VNbCu (P4/nmm, no. 129) / ML-r2SCAN / plasmonic quality −ε1/ε2 at 633 nm 0.05
Mg₂NBr(011̄8) slab (R3̄m, no. 166) / ML-r2SCAN / estimated gap at face 2.73 eV
Ba₉Si₂B₄Ir₁₂ (C2/m, no. 12) / ML-r2SCAN / interband ε2 (1 eV) 21.4
CsCd(CO₃)Cl (P2₁, no. 4) / ML-r²SCAN shifted to the HSE06 gap / birefringence at long wavelengths 0.070
Rb₆Te₄Pd₆S₁₉ (I4mm, no. 107) / ML-r²SCAN+rVV10 / formation energy with spin-orbit coupling -0.65 eV/atom
CaAl₁₁Sb₈Ru₂ (I4/mmm, no. 139) / ML-r2SCAN / mean interband ε2 from 800 to 2500 nm 14.4
Mg₄Rh₅Zn (P4/mmm, no. 123) / ML-r2SCAN / resistivity times mean free path 8.6 ×10⁻¹⁶ Ω m²
MnHAs₂O₇(001) slab (P2₁/c, no. 14), from the bulk band edges / ML-HSE06 / electron affinity 6.03 eV
Fr₃CeY₂S₆ (C2/m, no. 12) / ML-r²SCAN+rVV10 shifted to the HSE06 gap / refractive index at long wavelengths 2.05
Si₃H₄KN₃O₄ (C2/m, no. 12) / ML-r²SCAN+rVV10 / volume 11.0 Å³/atom
BeCdSi₂P₄ (P6₃cm, no. 185) / ML-r2SCAN / highest longitudinal phonon frequency at gamma 577 cm-1
Ni3Pd5Te (C2/m) / ML-r2SCAN / transverse sound speed 2.04 km/s